Estimates, from a fitted model

For each compound: ML-estimated elastic modulus [GPa]; ML-estimated total thermal conductivity [W/mK]; ML-estimated enthalpy of formation [eV/atom]
FeTi5 is 133 13.2 -0.08
C$_{2}$H$_{5}$P$_{9}$B is 24.1 2.84 -0.03
Ti$_{2}$Ta$_{8}$C$_{9}$N is 489 25.5 -0.8
tetragonal IrGe$_{2}$ (I4/mmm, no. 139) is 134 18.9 -0.28
GeBMo is 363 22.2 -0.32
ordered Mo$_{0.25}$W$_{0.75}$ is 384 131 -0.03
Tl$_{2}$Si$_{6}$Sn$_{2}$Pd$_{3}$ is 94 16.6 -0.21
V$_{0.8}$Nb$_{0.2}$ is 106 15.5 -0.07